These calculated values have been blurred a little, so none is exact

monoclinic HfO2 (P21/c), La on Hf's site next to Sn on Hf's site by approximate DFT-HSE06 => binding energy (positive if they attract) (La_Hf(0) + Sn_Hf(0) → La_Hf–Sn_Hf(0)) 0.51 eV